Estimates, from a fitted model

Columns: ML-estimated indentation hardness [GPa]; ML-estimated room-temperature thermal conductivity [W/(m K)]; ML-estimated Debye temperature θ_D [kelvins]
Mg2YbAl2 | 3.0 39.5 340
K2Te2PbO8 | 3.6 1.65 350
PrCo₂Al₉ | 5.8 39.1 480
HoO₁₃ | 1.9 1.40 250
Ti₀.₉₅V₀.₀₅C | 31 34.8 920
GdCo₉O₄ | 7.2 4.32 380
WAl4 | 5.8 12.7 460
Ti₀.₅Cr₂.₅ | 7.8 33.1 540
Na₆Mn₃Ru₂S₁₀ | 2.0 1.69 260
Bi₂CuO₄Rb | 2.6 1.14 210
MnNbAl | 8 8.0 470
SmCrB4 | 23 11.6 790